All values below are estimates from a machine-learned model of what the named method would give, not calculations or measurements. Some random noise has been added.

ML-r2SCAN | the Co interstitial at the Ge(110) face beneath a layer of NbGe2 (remark: an idealized interface) | dopant segregation energy | -2.2 eV
Estimated dopant segregation energy (best interface site relative to the semiconductor interior, negative if the interface is preferred) for a single Nb interstitial where HfOs (relaxed from COD 1523505) meets Si(110) (remark: an idealized interface) (ML-r2SCAN): about -2.09 eV.
Applied to the Rh/Ge(110) interface with the Pd interstitial (remark: an idealized interface), ML-r2SCAN gives the bulk-to-interface segregation energy as -2.1 eV.
The bulk-to-interface segregation energy for the Ta2AlC/Si(111) heterointerface hosting an extra Zn atom between lattice sites (remark: an idealized interface), according to ML-r2SCAN, is -1.18 eV.
Applied to one Ta atom in an interstitial position at the junction of Cr3Ge and Ge(111) (remark: an idealized interface), ML-r2SCAN gives the interfacial segregation energy (energy at the preferred interface site, taking the semiconductor interior as zero) as -3.3 eV.
What does ML-r2SCAN give for the interface segregation energy (referenced to the dopant inside the semiconductor, negative if the best interface site attracts it) of Be substituting for Si at the interface between amorphous Nb0.9Ti0.1O2.45 and SiGe(001) (remark: an idealized interface; a learned potential made the glass)? -1.1 eV.
For a system consisting of an interface between Nb3Pt and Si(110) containing an extra B atom between lattice sites (remark: an idealized interface), the ML-r2SCAN segregation energy (best interface site versus semiconductor bulk, negative values favour pile-up) is about -4.3 eV.
For the interface segregation energy (lowest-energy interface site minus semiconductor bulk site) for the ScRh3/Si(001) heterointerface hosting the F interstitial (remark: an idealized interface), the ML-r2SCAN value is -1.25 eV.
In this work, the segregation energy per atom (most stable interface position minus a position inside the semiconductor) for the Pt interstitial located at the Si(001)/Y2Au boundary (remark: an idealized interface) at the ML-r2SCAN level is about -3.2 eV.
Note on La3In on Si(001) with an extra Ta atom between lattice sites at the interface (remark: an idealized interface): segregation energy (dopant energy at the best interface site minus that inside the semiconductor) with ML-r2SCAN is about -1.9 eV.
